ML estimates for known or invented materials (not calculations):

* hafnium titanium sulfide (Hf$_{2}$TiS$_{6}$) (C2/m), $\mathrm{Nb_{Ti}}$, in the growth environment that most promotes this defect: ML-r2SCAN+rVV10 with HSE06 band edges (remark: further charges may be stable) defect formation energy ΔH$_{D}$,q (q = +1, E$_{F}$ = E$_{V}$) -0.51 eV
* La-Ir-Al compound La$_{6}$Ir$_{2}$Al (Immm): ML-r²SCAN plasma frequency along the direction where it is highest 2.04 eV
* zirconium rhenium silicide (ZrReSi) (Pmmn): ML-r²SCAN solar energy absorption of an opaque layer 47.3 %
* Si$_{10}$Po$_{6}$Te$_{9}$Se$_{5}$ (Cm): ML-r2SCAN+rVV10 and r2SCAN hole polaron coupling constant (Froehlich alpha) 0.37
* Y-Ni-Cu compound Y$_{3}$Ni$_{2}$Cu (P4/mmm): ML-r²SCAN elastic tensor component C$_{33}$ 131 GPa
* N$_{20}$H$_{14}$Cl$_{2}$ (P2$_{1}$): ML-r2SCAN+rVV10 electron mass parallel to the c-axis 4.5 m0
* Sb2OS2 (P1): ML-r2SCAN+rVV10 specific heat at constant volume at 298 K 0.342 kJ/(kg K)
* Ag-Cu compound AgCu$_{3}$ (I4/mmm): ML-r²SCAN lowest of the three principal unscreened plasma energies 8.66 eV
* C$_{28}$H$_{18}$Br$_{6}$O$_{10}$Zn$_{2}$ (P$\bar{1}$): ML-r2SCAN+rVV10 shifted to the HSE06 gap photon energy hν at the 10 per micron onset of direct absorption 3.99 eV
* silver chromium telluride (Ag$_{2}$CrTe$_{4}$) (Imma): ML-r2SCAN+rVV10 predicted electronic band gap E$_{g}$ with SOC included 0.00 eV
* Mg$_{2}$Sr$_{2}$GeSi (P4mm): ML-r2SCAN with spin–orbit coupling spin splitting of the valence band 0.04 meV
* strontium yttrium manganese oxide (Sr$_{2}$YMnO$_{6}$) (R3): ML-r²SCAN net magnetic moment μ 0.248 μB per atom